# Estimates from a network trained on simulations for real and hypothetical materials (not simulated directly)

compound & symmetry & case & functional & remark & result \\
\hline
Re$_{3}$Ga$_{3}$Ca$_{7}$GeC$_{6}$ & Cm, No. 8 & - & ML-r2SCAN & - & E$_{f}$ -0.33 eV atom⁻¹ \\
Pm-3m NiAl(110) on F-43m InP(110) & - & - & ML-r²SCAN+rVV10 with HSE06 band edges & this method failed a lab check & electron barrier height 0.12 eV \\
PaO_x-inserted amorphous SiO$_{2}$/HfO$_{2}$ at a cation dose of 3.6×10¹⁴ cm⁻² & - & - & ML-r2SCAN & a learned potential made the glass; this method failed a lab check; the HfO2 is largely crystalline & threshold voltage shift ΔV$_{th}$ -0.213 V \\
amorphous Ge8Sb4Te70Se18 & - & - & ML-HSE06 & a learned potential made the glass & estimated gap without tail states 1.30 eV \\
bismuth vanadate & I4$_{1}$/amd, No. 141 & Si substituting for vanadium (Si$_{\mathrm{V}}$) & ML-HSE06 & further charges may be stable & acceptor level (0/−1) above E$_{v}$ 0.31 eV \\
AlGaV2O8 & P-1 & - & ML-r²SCAN+U, with HSE06's ε∞ & - & low-frequency dielectric constant 14.1 \\
HfZr7 & Immm & (110) surface & ML-r2SCAN & - & surface formation energy 1.87 J/m2 \\
ZrZnAl2 & P4/mmm & - & ML-r2SCAN & - & bulk modulus B 112 GPa \\
CsNa7Sm7RhF33 & Pmc21 & F migration by the vacancy mechanism, charge: -1, path: the easiest & ML-r²SCAN on a learned potential's paths & - & activation barrier for hopping 0.38 eV \\
intermetallic TaMo$_{4}$In(111) surface & Cmmm, No. 65 & - & ML-r2SCAN & - & WF 4.17 eV \\
intermetallic YZrNi$_{10}$ & Cmcm, No. 63 & neutral Ni vacancy defect (VNi), in the nickel-rich limit & ML-r2SCAN & - & defect formation energy 1.19 eV \\
Cd$_{4}$SeS$_{3}$ & Pmn2$_{1}$, No. 31 & Sm substituting for Cd (SmCd), at the defect's most favorable μ limit & ML-r²SCAN+rVV10 with HSE06 band edges & further charges may be stable & midgap formation energy 0.47 eV \\
PbAu$_{3}$Te$_{4}$ (lead gold telluride) & P2$_{1}$2$_{1}$2, No. 18 & one lead and one gold atom with their lattice sites swapped, charge: 0 & ML-r²SCAN+rVV10 & - & formation energy of a pair of neighbouring anti-site defects 0.70 eV \\
CdBr2 & I-43m & - & ML-PBE0 & - & high-frequency dielectric constant 3.40 \\
Co2HgAs2 & I4/mmm & - & ML-r2SCAN & without LO-TO splitting & highest Γ-point phonon frequency 295 cm⁻¹ \\
melt-quenched amorphous Ba$_{0.63}$Ta$_{0.37}$O$_{1.555}$ & - & - & ML-r2SCAN & a learned potential made the glass & static relative permittivity ε$_{r}$ 14.3 \\
Sr$_{8}$Ag$_{8}$O$_{19}$ (strontium silver oxide) & P2$_{1}$, No. 4 & - & ML-HSE06 & - & estimated band gap E$_{g}$ 1.87 eV \\
InNa$_{16}$B$_{15}$Se$_{32}$ & I$\bar{4}$, No. 82 & - & ML-r²SCAN, quasi-harmonic to first order & - & average linear CTE at 300 K (r2SCAN) 17.9 ppm/°C \\
P4$_{2}$/mnm MgSb$_{2}$O$_{6}$(101) on a C2/m AlNbO$_{4}$(20$\bar{1}$) substrate & - & - & ML-r²SCAN+rVV10 & this method failed a lab check & work of separation 1.15 J/m2 \\
Fe11Ga2As2 & Fd-3m & (111) surface & an ML model of the study of adsorption in HSE06 (starting from r²SCAN+rVV10's structures) & - & O adsorption energy (HSE06) -0.40 eV \\
CrB2 on c-BN(110) & - & - & ML-r²SCAN with HSE06 band edges & this method failed a lab check & electron barrier height 3.02 eV \\
Au2In & P63/mmc & (10-13) surface & ML-r2SCAN & - & surface formation energy 0.65 J/m2 \\
P-62m Pd2Ge(10-10) on F-43m AlAs(110) & - & - & ML-r²SCAN+rVV10 & this method failed a lab check & work of separation 1.59 J/m2 \\
Sr$_{10}$TiGa$_{4}$Fe$_{3}$Si$_{2}$Mo$_{2}$ & Cm, No. 8 & - & ML-r2SCAN & - & estimated band gap E$_{g}$ 0.00 eV \\